crystal & space group & method & static dielectric constant \\
\hline
Cs3PO4 & Pmn21, No. 31 & ML-r2SCAN & 8 \\
Y3Si2W3N11 & Pna21, No. 33 & ML-r2SCANh & 23 \\
Bi2MnO4 & P21/c, No. 14 & ML-r2SCAN+U+rVV10 and PBEsol+U & 22 \\
Ga2GeS & P-3, No. 147 & ML-r2SCANh & 15 \\